P-3m1 SrMg2Bi2(0001) on Pnma BaCO3(001) / ML-r2SCAN+rVV10 with HSE06 band edges / VBO (film − the substrate): 4.80 eV
Mg8Cu2Ag (C2/m, #12) / ML-r²SCAN / incompressibility: 52 GPa
SrSb2 (P6/mmm, #191), (10-11) surface plane / ML-r²SCAN / workfunction: 3.83 eV
amorphous Si39Zn33Ga16W12 oxide / ML-r2SCAN+rVV10 (remark: a learned potential made the glass) / elastic modulus: 64 GPa
LiIr2Si (Fm-3m, #225), (210) surface plane / ML-r²SCAN / workfunction: 4.07 eV
LiBr (110) covered by Pd3Te2 (010), fit 2 / ML-r2SCAN+rVV10 with HSE06 band edges (remark: this method failed a lab check) / φBn: 3.32 eV
NaLi2Sb (Fm-3m, #225) / ML-r²SCAN / incompressibility: 30.3 GPa
Hf2MgN (P6_3/mmc, #194), Hf–Mg antisite pair, charge: 0 / ML-r²SCAN / total energy change on exchanging the positions of two nearby atoms: 1.97 eV
InCd2AlO6 (P2_1/c, #14), (100) surface plane / ML-r2SCAN+rVV10 / ionization energy: 6.06 eV
CaThP7Se9S7 (Pmmn, #59), (001) surface plane / ML-r2SCAN+rVV10 / surface energy per unit area: 0.18 J m-2
Cu3VP4 (110) [P-43m] covered by La2Zr2O7 (110) / ML-r2SCAN+rVV10 (remark: this method failed a lab check) / interface separation energy: 0.83 J m-2
amorphous Al2O3-SnO2-ZrO2 (30.2 mol% ZrO2 and 25.8 mol% Al2O3, balance SnO2) / ML-r2SCAN+rVV10 (remark: a learned potential made the glass) / density ρ: 5.15 g/cm³
HgCu2O3 (Cmmm, #65), Hg vacancy diffusion, ion charge: 2, path: the easiest / ML-HSE06 on a learned potential's paths / migration energy barrier: 0.87 eV
IrSbP (Pbca, #61), Ir vacancy (V_Ir) / ML-HSE (remark: further charges may be stable) / (0/1+) defect level above the top of the valence band: 0.44 eV
TiC (100) covered by MgBr2 (0001) / ML-r2SCAN+rVV10 (remark: this method failed a lab check) / interface separation energy: 0.30 J m-2
GaAs1−xPx (x = 0.3125)–Ge heterointerface (substrate: AlAs0.1875P0.8125(001)) / ML-HSE06+SOC (remark: this method failed a lab check) / CBO (second layer − the first layer): -0.24 eV
2L-Mo2SbTe2 / ML-r2SCAN+rVV10 (remark: this method failed a lab check) / separation work: 0.371 J m-2
NaCl-type ThSb, (111) surface plane / ML-r2SCAN+rVV10 / workfunction: 4.04 eV
MoO3 (100) (molybdite type)/Au (111) interface / ML-r2SCAN+rVV10 with HSE06 band edges / φBn: 0.41 eV
LiTiHf6 (P4/mmm, #123), (101) surface plane / ML-r²SCAN / workfunction: 3.60 eV
ThUZnGa (Pm-3m, #221), (110) surface plane / ML-r²SCAN / surface energy per unit area: 1.25 J m-2
Fe3IrPt4 (P4_2/mmc, #131), (101) surface plane / ML-r²SCAN / surface energy per unit area: 2.24 J m-2
NaLa16Cu15Sb32 (I-42m) / ML-r2SCAN+rVV10 / G-modulus: 36.0 GPa
amorphous Al0.79Zn0.21O1.395 / ML-r2SCAN+rVV10 (remark: a learned potential made the glass) / formation energy per atom (E_form): -2.93 eV per atom
CuMn4TiO6 (P6_3/mmc, #194), (10-10) surface plane / ML-r2SCAN+U / ionization energy: 4.31 eV
Rb2Nd2AuN3Cl (Pm), (110) surface / ML-r2SCAN+rVV10 / surface energy per unit area: 0.58 J m-2
NaFe4SbBr8Cl8 (P21) / ML-r2SCAN+U+rVV10 / hole effective mass: 10.0 mₑ
amorphous Bi2O3-Nb2O5-Ga2O3 (27 mol% Nb2O5 and 24 mol% Ga2O3, balance Bi2O3) / ML-r2SCAN+rVV10 (remark: a learned potential made the glass) / elastic modulus: 60 GPa
ScRh4In (F-43m, #216) / ML-r²SCAN / Drude plasma energy ħΩ_p: 4.15 eV
Sc3PtHf2 (P-3m1, #164), (10-10) surface plane / ML-r²SCAN / surface energy per unit area: 1.51 J m-2
AgAlS2 (101) covered by ScAl3C3 (0001) / ML-r2SCAN+rVV10 (remark: this method failed a lab check) / interface separation energy: 1.76 J m-2
ZnCu16AgPd2 (I4mm, #107) / ML-r²SCAN / E_form: -0.03 eV per atom